1. Ag3Ca2SbO6 in R-3c, (11-20) surface: ML-r2SCAN valence band maximum below the vacuum level 4.9 eV